Crystal	Space group	System	Theory	Remark	Result
cubic Th₃Mg₃Sn₄Pd₃	Pm3̄m	-	ML-DFT (PBEsol)	-	bulk modulus 91 GPa
rhombohedral Sc₃InS₆	R3	-	ML-r2SCAN+rVV10	-	hole mass 0.91 m_e
a-Y₀.₈La₀.₂O₁.₅/SiGe₃ interface	-	-	ML-r2SCAN with hybrid band edges	a learned potential made the glass; this method failed a lab check	electron barrier 2.26 eV
hexagonal Sc₃Co₂In₄	P6̄	-	ML-DFT (PBEsol)	-	bulk modulus 95 GPa
Sr2LaGaO5	Ima2	-	ML-HSE06 hybrid DFT	-	electronic permittivity 3.56
tetragonal SrZnPF	P4/nmm	Li replacing Sr (Li_Sr)	ML-r2SCAN with HSE06 band edges	further charges may be stable	transition level above valence band (0/-1) 0.03 eV
Nb(110)/SrTiO₃(100) interface	-	-	ML-r2SCAN+rVV10 with HSE06 band edges	this method failed a lab check	electron barrier 0.22 eV
tetragonal CaMgGe₂P₄	I4̄	-	ML-HSE06 hybrid DFT	-	estimated band gap 1.84 eV
orthorhombic Mg₃GeO₇(011)	C222₁	-	ML-RPBE	-	adsorption energy of H by RPBE -1.42 eV
hexagonal ScGaS₃	P6₃cm	neutral S-site vacancy (V_S), μ_S at the S-rich limit	ML-r2SCAN meta-GGA	-	formation energy 2.61 eV
hexagonal Sr₂LaPd₉	P6₃/mmc	-	ML-r2SCAN meta-GGA	-	plasma frequency 2.78 eV
PdCu₃(110)/SnF₃(100) interface	-	-	ML-r2SCAN+rVV10 with HSE06 band edges	this method failed a lab check	electron barrier 1.14 eV
tetragonal YVMnSi₂	P4/mmm	-	ML-r2SCAN meta-GGA	-	plasma energy in r2SCAN 2.37 eV
Ag5Hg	Cm	-	ML-DFT-LDA	-	bulk modulus 122 GPa
Na2Ni(CN)4·3H2O	P-1	-	ML-r2SCAN meta-GGA	-	bulk modulus 21.3 GPa
tetragonal barium orthotitanate (Ba₂TiO₄)	I4/mmm	(001) surface plane	ML-r2SCAN+rVV10	-	ionization energy 3.37 eV
trigonal Rh₂ZrS₅	P3	-	ML-r2SCAN+rVV10	-	shear modulus 44.6 GPa
orthorhombic rubidium tetrathiomolybdate (Rb₂MoS₄)	Pnma	-	ML-r2SCAN+rVV10	-	electron effective mass 1.37 electron masses
Sr4Sn4O11	P1	interstitial H	an ML model of the study of a defect (r2SCAN, against HSE06's band edges)	further charges may be stable	defect's formation energy in mid-gap, under the growth that favours it 0.83 eV
LaRh₃/3C-SiC(100) interface	-	-	ML-r2SCAN meta-GGA	-	interface energy 0.90 J/m²
a-Ta-Ge-Ti-Lu-O (cation ratio Ta:Ge:Ti:Lu = 56:34:6:4)	-	-	ML-r2SCAN+rVV10	a learned potential made the glass	formation energy -2.65 eV/atom
a-La-Y-Al-Si-O (cation ratio La:Y:Al:Si = 38:35:23:4)	-	-	an ML model of a learned potential	-	density 5.05 g/cm³
a-Al-La-Hf-O (cation ratio Al:La:Hf = 63:19:18)	-	-	ML-r2SCAN with HSE06's shift	a learned potential made the glass; this method failed a lab check	estimated Tauc gap 6.00 eV
Li13Zn9AuN10	Imm2	neutral Zn vacancy, Zn-rich	ML-r2SCAN meta-GGA	-	formation energy 1.46 eV